Estimated by a model fitted to DFT

1. wurtzite GaN, pair made of Ga-site Mo and Ga-site Ca: ML-estimated HSE association energy for neutral pair from neutral constituents (positive if bound) 2.68 eV
2. beta-Si3N4 in P63/m, Mg on Si's site next to interstitial N: surrogate HSE association energy for neutral pair from neutral constituents (positive if bound) 3.4 eV